Estimates, from a fitted model

Columns: ML-estimated volume per atom [Å³]; ML-estimated melting point [kelvins]; ML-estimated room-temperature thermal conductivity [W m⁻¹ K⁻¹]; ML-estimated formation enthalpy [eV atom⁻¹]; ML-estimated bulk modulus [GPa]
tetragonal CoYbSbO (#129) | 16.9 1600 6.5 -1.6 90
Eu5Bi6Al2 | 33 1200 1.15 -0.8 37
TcRh | 13.8 2300 79 -0.15 290
Al2C2N3F5 | 12.6 750 4.93 -2.0 37
Cr2Mg3Ge3O12 | 10.4 2000 4.16 -2.5 160
InPrSi3Ge2 | 21 1000 14.5 -0.29 75
HLaO5Se | 13.1 1100 1.83 -2.0 71
Li2CdCl4 | 22 770 1.26 -1.8 29